Estimated by a model fitted to DFT

[estimated r2SCAN+rVV10] Y (0001) on top of HfSi2 (101) (remark: this method has passed no lab check, and failed one on pairs that react): separation work = 2.93 J/m^2
[estimated r2SCAN+rVV10] Zr5Te4 (110)/RuSi (110) interface (remark: this method failed a lab check: work of separation): ideal work of separation (W_sep) = 1.54 J/m^2
[estimated r2SCAN+rVV10] Pd7Se2 (001)/Ni2In3 (10-10) interface: ideal work of separation (W_sep) = 2.6 J/m^2
[estimated r2SCAN+rVV10] LaRh (001)/zinc-blende BN (110) interface (remark: this method failed a lab check: work of separation): ideal work of separation (W_sep) = 1.56 J/m^2
[estimated r2SCAN+rVV10] hexagonal La (0001)/RbLaS2 (0001) interface (remark: this method failed a lab check: work of separation): ideal work of separation (W_sep) = 0.19 J/m^2
[estimated r2SCAN+rVV10] CuAl2 (101)/ZnSb (001) interface (remark: this method failed a lab check: work of separation): ideal work of separation (W_sep) = 1.32 J/m^2
[estimated r2SCAN+rVV10] CaGe2O5 (010)/LaN (100) interface: ideal work of separation (W_sep) = 0.7 J/m^2
[estimated r2SCAN+rVV10] R-3c LaAlO3(10-11) on P63mc BeO(0001)B: ideal work of separation (W_sep) = 1.96 J/m^2